Rough figures, taken from calculations and perturbed at random

Task: estimate the approximate HSE06 result for the F_O-V_Hf pair in HfZrO4 [Pc] (an ordered alloy) (remark: F_O–v_Hf(+1) can rearrange into a lower defect; the host may rearrange around F_O–v_Hf(+1); the host may rearrange around F_O–v_Hf(0); F_O–v_Hf can rearrange into a lower defect).
Answer: +1/0 level relative to the VBM 1.57 eV